Values estimated by a neural network for materials that may not exist

We ran ML-r2SCAN+rVV10 on orthorhombic ordered CdTe0.75S0.25 [Pmm2] (at a temperature of 300 K) and found that its thermal diffusivity α (lattice only) is 2.7 mm²/s.
When RbSc3SnO6 [Aea2] (at 300 K) is calculated with ML-r2SCAN+rVV10, the thermal diffusivity α (lattice only) is 2.0 mm²/s.
We ran ML-r²SCAN on rhombohedral ZnGaSbS [R3m] (at a temperature of 300 K) and found that its thermal diffusivity α (lattice only) is 7 mm²/s.
When triclinic Li3CoS3 [P-1] (at a temperature of 300 K) is calculated with ML-r2SCAN+U, the thermal diffusivity α (lattice only) is 1.0 mm²/s.
We ran ML-r²SCAN on rhombohedral Cu3InO6 [R-3m] (at a temperature of 300 K) and found that its thermal diffusivity α (lattice only) is 4 mm²/s.
We ran ML-r2SCAN+rVV10 on monoclinic MgBi2S4 [C2/m] (at a temperature of 300 K) and found that its thermal diffusivity α (lattice only) is 1.3 mm²/s.
When NiSnO3 [R-3c] (at 300 K) is calculated with ML-r2SCAN+U, the thermal diffusivity α (lattice only) is 7 mm²/s.
When ZnBe3O4 [R3m] (at 300 K) is calculated with ML-r²SCAN, the thermal diffusivity α (lattice only) is 15 mm²/s.
When rhombohedral Li4RuH6 [R-3c] (at a temperature of 300 K) is calculated with ML-r²SCAN, the thermal diffusivity α (lattice only) is 1.6 mm²/s.
We ran ML-r2SCAN+rVV10 on rhombohedral ordered CaSe0.75S0.25 [R-3m] (at a temperature of 300 K) and found that its thermal diffusivity α (lattice only) is 7 mm²/s.
When Ni2FeNbO6 [R3] (at 300 K) is calculated with ML-r2SCAN+U, the thermal diffusivity α (lattice only) is 2.7 mm²/s.
We ran ML-r2SCAN+rVV10 on triclinic MnSr2Te3S [P1] (at a temperature of 300 K) and found that its thermal diffusivity α (lattice only) is 0.6 mm²/s.
We ran ML-r2SCAN+U on ScGa2CrBr6 [C2/c] (at 300 K) and found that its thermal diffusivity α (lattice only) is 0.4 mm²/s.
When rhombohedral BaAlNS [R3m] (at a temperature of 300 K) is calculated with ML-r²SCAN, the thermal diffusivity α (lattice only) is 3.5 mm²/s.
We ran ML-r²SCAN on tetragonal Ca4TiCdPbO9 [P-4] (at a temperature of 300 K) and found that its thermal diffusivity α (lattice only) is 1.1 mm²/s.
When monoclinic Cs3Rb3B2As4 [C2/c] (at a temperature of 300 K) is calculated with ML-r2SCAN+rVV10, the thermal diffusivity α (lattice only) is 0.35 mm²/s.